# Estimates from a network trained on simulations for possibly hypothetical materials

We ran ML-r2SCAN+rVV10 with HSE06 band edges on a Tl(0001) coating on ZnTiO3(10−14) and found that its electron barrier is 0.88 eV.
We ran an ML model of a dielectric-dependent hybrid + SOC on β-Al1.5Ga0.5O3/β-Ga2O3 on β-Ga2O3(−201) (remark: this method failed a lab check) and found that its hole barrier from the first layer into the second is -0.35 eV.
When a K(110) coating on VB(101) is calculated with ML-r2SCAN+rVV10 (remark: this method failed a lab check), the work of separation is 1.09 J/m².
When the NaTaO3/AgTa0.25Sb0.75O3 heterojunction, pseudomorphic on KTa0.25Sb0.75O3(001) is calculated with an ML model of a dielectric-dependent hybrid + SOC (remark: this method failed a lab check), the electron barrier from the first layer into the second is -1.44 eV.